Read every value below as a machine-learned estimate of what the stated method would give, not as a calculation or measurement. Some random noise has been added.

Density functional theory with surrogate r2SCAN puts the relaxed work of separation for a film of Ir(001) on TiO2-ended BaTiO3(001) (cubic perovskite structure) with P at 6.3 atoms per nm² at the interface (remark: not checked against measurements) at 0.22 J/m2.
Going by surrogate r2SCAN+rVV10, the work of separation (relaxed separated slabs minus the joined interface, per unit area, with the impurity on its preferred side) for the Ga(010)/TiSi(001) (FeB structure) interface after the addition of Ti at a dose of 8.5e14 cm^-2 (remark: this method has passed no lab check, and failed one on pairs that react) should be about 3.7 J/m².
This section concerns Bi substituting for S in the first coordination shell of one Se atom in place of a host S atom in zinc-blende ZnS (remark: all defects neutral), whose pairwise binding energy in surrogate HSE06 is about 0.5 eV.
When Be(0001) deposited over an amount of Al equivalent to 1/2 ML on B-ended NbB2(0001) (aluminium diboride structure) (remark: this method has passed no lab check, and failed one on pairs that react) is treated with surrogate r2SCAN+rVV10, the work of separation (relaxed separated slabs minus the joined interface, per unit area, with the impurity on its preferred side) is 3.2 J/m2.
Going by surrogate HSE06, the defect-defect binding energy for interstitial Mo adjacent to As at a site normally held by Ge in germanium (remark: all defects neutral) should be 0.51 eV.
Q: What is the surrogate r2SCAN+rVV10 film-substrate work of separation (including relaxation, with the impurity remaining on the surface where it is more stable) for TiN(001) on CoSi(001) (FeSi structure) with Al at an areal density of 5.2 nm^-2 trapped beneath the film (remark: this method has passed no lab check, and failed one on pairs that react)? A: 1.8 J/m2.
Entry for rhenium diboride-type ReB2(10-10) covered first with Mn at 1 monolayer coverage and then with Cd(0001) (remark: not checked against measurements): surrogate r2SCAN work of separation (relaxed separated slabs minus the joined interface, per unit area, with the impurity on its preferred side) = 2.79 J/m2.
The table lists the surrogate HSE06 overall cluster binding energy (all species neutral, positive when more stable than the fully separated parts) for a vacant site bordered by one Te and three Se in substitutional positions in Ge (Fd-3m) as 8.80 eV.
If surrogate HSE06 is used for the vacancy-dopant cluster Zn4V in silicon after capturing N at an interstitial site (remark: all defects neutral), the resulting interstitial-to-cluster binding energy is about 1.8 eV.
For the vacancy-dopant cluster Bi4V in silicon after capturing an interstitial Al atom, the attachment energy (one extra neutral interstitial joining a neutral cluster, positive if bound) expected from surrogate HSE06 is about 1.1 eV.
In this work, the pairwise binding energy for a single La atom replacing Al in the first coordination shell of Si occupying one Al site in zinc-blende AlAs (remark: all defects neutral) at the surrogate HSE06 level is 0.1 eV.
[surrogate HSE06] The interstitial-to-cluster binding energy for germanium containing Al at an interstitial site attached to the dopant-decorated vacancy B3V (remark: all defects neutral) is 5.77 eV.
Surrogate HSE06 puts the defect-defect binding energy for an extra Ni atom between lattice sites adjacent to S occupying one As site in AlAs (F-43m) (remark: all defects neutral) at 0.30 eV.
The table lists the surrogate HSE06 interstitial-to-cluster binding energy for Si containing interstitial Sc attached to a vacancy decorated with four B on adjacent substitutional sites (remark: all defects neutral) as 3.91 eV.
If surrogate HSE06 is used for the Zn-on-Ga substitution and one F atom in an interstitial position on neighbouring sites in zinc-blende GaAs, the resulting defect-pair binding energy (all species neutral, positive for attraction) is about 0.6 eV.
